A fitted model's guesses for known or invented materials (not first-principles results).

We ran ML-r2SCAN on Ir$_{2}$Au$_{4}$Be$_{3}$ (#139) and found that its Debye temperature is 261 K. We ran ML-r2SCAN and PBEsol+U on Mn4YO9 (P1) and found that its reflectance below the gap is 0.203. We ran ML-r2SCAN+rVV10 on hafnium nitride bromide (HfNBr) (#166) (at a temperature of 300 K) and found that its median speed (heat carriers) is 2.39 km/s. When ScIn$_{12}$Ag$_{7}$Te$_{7}$S$_{16}$ (#24) is calculated with ML-r2SCAN+rVV10, the predicted band gap with spin-orbit coupling is 0.98 eV. We ran ML-r2SCAN on Hf$_{2}$NiAsP (#194) and found that its universal anisotropy index is 0.35. We ran ML-r2SCAN+rVV10 on BaPrAgS$_{3}$ (#12) and found that its zero point energy is 27.2 meV/atom. We ran ML-r2SCAN+rVV10 shifted to the HSE06 gap on Ge$_{2}$TeSe (#6) and found that its onset of direct absorption at 1 per μm is 0.64 eV. When Sc3CuZn2 (P4/mmm) is calculated with ML-r2SCAN, the daylight through a 10 nm film is 35.6 %. When PtSc6Cl10 (P-1) (at 300 K) is calculated with ML-r2SCAN, the four phonon percent of heat carrying phonons scattering is 7.9. When Sc$_{2}$PdBi (#123) is calculated with ML-r2SCAN, the interband ε2 (2 eV) is 15.8. When BaLa$_{5}$Te$_{8}$ (#82) is calculated with ML-r2SCAN, the elastic constant (C11) is 92 GPa. When Y$_{2}$Co$_{4}$InGe$_{3}$ (#115) is calculated with ML-r2SCAN, the resistivity times mean free path along worst axis is 36.2 ×10⁻¹⁶ Ω m². We ran ML-r2SCAN on Ti$_{5}$Ge$_{3}$N (#193) and found that its elastic constant (C11) is 325 GPa. We ran ML-r2SCAN shifted to the HSE06 gap on Li$_{2}$CdO$_{4}$ (#88) and found that its predicted onset above band gap is 0.229 eV. When HfPt$_{2}$In$_{2}$ (#70) is calculated with ML-r2SCAN, the absorption of a small sphere in water (400 to 700 nm) is 12.9 μm²/μm³. When AgCdAlTe$_{3}$ (#8) (at a temperature of 300 K) is calculated with ML-r2SCAN+rVV10, the frequency below which heat is carried (90%) is 67.8 cm-1.